Estimated by a model fitted to DFT

ML-estimated HSE06 predicts that Te substituting for N immediately neighbouring substitutional Cl on the N site in alpha-GaN has a stabilization energy of the pair in Cl_N(+2) + Te_N(+1) → Cl_N–Te_N(+3) of -0.69 eV.
ML-DFT-HSE06 gives the complex formed by a substitutional F impurity at the O site and a vanadium interstitial defect in low quartz (silica) a pairing energy for F_O^{-1} + vanadium_i^{-1} → (F_O–vanadium_i)^{-2} (positive = bound) of 0.29 eV.
surrogate HSE06 gives a nearest-neighbor pair of an extra, interstitial chlorine atom and a Mg_C substitution in C (Fd-3m) a defect-pair binding energy for Mg_C(-1) + Cl_i(0) → Mg_C–Cl_i(-1) of 4.36 eV.
ML-HSE06 predicts that Al on Hf's site next to Lu on Hf's site in polar orthorhombic HfO2 (remark: shallow levels aren't counted) has a +2/+1 level, VBM-referenced of 0.39 eV.